Estimated by a model fitted to DFT

compound  method  remark  ideal work of separation [J/m2]
CuAu3(111) covered by TiH2(101)  ML-predicted r²SCAN+rVV10  -  2.1
P63/mmc AlTi4N3(0001) on F-43m AlP(111)A  ML-predicted r²SCAN+rVV10  this method failed a lab check: work of separation  3
IrO2(100) covered by TmTl(110)  ML-predicted r²SCAN+rVV10  -  4.4
Y2BiO2(001) covered by CaAg(001)  ML-predicted r²SCAN+rVV10  -  1.8
KBr(100) covered by CuPN2(101)  ML-predicted r²SCAN+rVV10  -  0.8
Ta(100) covered by BaPd(010)  ML-predicted r²SCAN+rVV10  -  2
KCl(100) covered by Li2Te(110)  ML-predicted r²SCAN+rVV10  -  0.3
Fm-3m YSe(100) on Pm-3m KMgF3(100)  ML-predicted r²SCAN+rVV10  this method failed a lab check: work of separation  0.5